# Learned estimates of DFT results

With ML-r²SCAN with HSE06 band edges, we obtain for a film of Pd3P on Ga2AsP(110) (remark: this method failed a lab check) an electron barrier of 1.1 eV.
Calculations on amorphous Hf62Mg25Zr13 oxynitride with 31% N with ML-r2SCAN meta-GGA (remark: a learned potential made the glass) yield a static dielectric constant of 21.